Machine-learning estimates, not calculations

| crystal | method | remark | ideal work of separation (W_sep) [J/m2] |
|---|---|---|---|
| R-3m CdCN2(01-12) on Fm-3m Cs2TeCl6(110) | ML-estimated r2SCAN+rVV10 | - | 0.3 |
| film of Ti5Te4(100) on BaSnF6(01-12) | ML-estimated r2SCAN+rVV10 | this method failed a lab check: work of separation | 0.5 |
| film of Cs(100) on CaTiO3(010) | ML-estimated r2SCAN+rVV10 | this method failed a lab check: work of separation | 0.9 |
| film of V6Si5(010) on RbF(100) | ML-estimated r2SCAN+rVV10 | this method failed a lab check: work of separation | 0.7 |